# Predictions of a model fitted to DFT for known or invented materials

* junction between Si0.21875Ge0.78125 and Si0.40625Ge0.53125Sn0.0625, pseudomorphic on Si0.21875Ge0.78125(110): ML-HSE06 + SOC (remark: this method failed a lab check) ΔEv (first layer relative to the second layer) 0.03 eV
* In0.4375Ga0.5625As0.9375P0.0625/In0.3125Al0.375Ga0.3125As0.5Sb0.5 on GaAs(001): ML-HSE06 + SOC (remark: this method failed a lab check) ΔEv (first layer relative to the second layer) -0.47 eV
* In0.4375Al0.5625As/In0.6875Al0.3125P on InP(001): ML-HSE06 + SOC (remark: this method failed a lab check) ΔEv (first layer relative to the second layer) 0.21 eV
* junction between Si0.3125Ge0.6875 and In0.6875Ga0.3125P, pseudomorphic on Si0.9375Sn0.0625(001): ML-HSE06 + SOC (remark: this method failed a lab check) ΔEv (first layer relative to the second layer) 0.59 eV
* Si0.90625Ge0.09375/Si0.9375Sn0.0625 on Si0.5Ge0.5(110): ML-HSE06 + SOC (remark: this method failed a lab check) ΔEv (first layer relative to the second layer) -0.04 eV
* junction between CdSe and GaAs0.5625Sb0.4375, pseudomorphic on InAs(001): ML-HSE06 + SOC (remark: this method failed a lab check) ΔEv (first layer relative to the second layer) -1.26 eV
* junction between In0.1875Ga0.8125As0.625Sb0.375 and InP, pseudomorphic on InP(001): ML-HSE06 + SOC (remark: this method failed a lab check) ΔEv (first layer relative to the second layer) 0.80 eV
* junction between Al0.25Ga0.75As and In0.0625Al0.9375P, pseudomorphic on GaP(001): ML-HSE06 + SOC (remark: this method failed a lab check) ΔEv (first layer relative to the second layer) 1.09 eV